Estimates for ideal, clean interfaces

{"formula": "hexagonal Dy(0001)/tetragonal Zr3Te(101)", "xc": "ML-predicted r2SCAN+rVV10", "work of separation [J/m²]": 2.2}
{"formula": "fcc Ag(111)/rhombohedral Sb(0001)", "xc": "ML-predicted r2SCAN+rVV10", "work of separation [J/m²]": 1}
{"formula": "α-Pt2Si(100)/zinc-blende ZnTe(100)", "xc": "ML-predicted r2SCAN+rVV10", "remark": "this method failed a lab check: work of separation", "work of separation [J/m²]": 1.3}
{"formula": "Re(0001) on Si-ended W5Si3(110) (W5Si3 structure)", "xc": "ML-predicted r2SCAN+rVV10", "remark": "this method has passed no lab check, and failed one on pairs that react", "work of separation [J/m²]": 4.3}
{"formula": "Fm-3m Au(100) on P-3m1 La2O2Se(01-11)", "xc": "ML-predicted r2SCAN+rVV10", "remark": "this method failed a lab check: work of separation", "work of separation [J/m²]": 0.9}
{"formula": "hexagonal Hf(0001)/rhombohedral Ba3As2O8(0001)", "xc": "ML-predicted r2SCAN+rVV10", "remark": "this method failed a lab check: work of separation", "work of separation [J/m²]": 0.6}
{"formula": "cubic ZnSe(110)/orthorhombic Ge2ON2(110)", "xc": "ML-predicted r2SCAN+rVV10", "work of separation [J/m²]": 0.6}
{"formula": "film of Mg(0001) on N-terminated TaN(11−21) (ε-TaN structure)", "xc": "ML-predicted r2SCAN+rVV10", "remark": "this method has passed no lab check, and failed one on pairs that react", "work of separation [J/m²]": 2.2}